Estimates for ideal, clean interfaces

Task: estimate the ML-predicted r2SCAN+rVV10 result for P63/mmc Mg(0001) on P21/m Ir4Si5(100).
Answer: work of separation 2.09 J/m²